Output of a DFT surrogate for materials that may not exist

Formula, Space group, System, Functional, Ionisation energy [eV]
AcHfPS2(100) slab, Pnma, -, ML-r2SCAN+rVV10, 5.45
Nb2SnPbO8, P2/m, (001) surface, ML-r2SCAN+rVV10, 5.96
CsCu2PS4(100) slab, Pbcm, -, ML-r2SCAN, 3.89
Li2ZnGa2S5(010) slab, Cm, -, ML-r2SCAN+rVV10, 6.25
P2S(101) slab, P2/m, -, ML-r2SCAN+rVV10, 5.54
ordered Ba1.5Ca1.5N2(111) slab, Ia-3, -, ML-r2SCAN, 1.78
SrSO4(100) slab, Cmcm, -, ML-r2SCAN, 7.38
CaSnIrO6(2-1-12) slab, P-31c, -, ML-r2SCAN, 6.09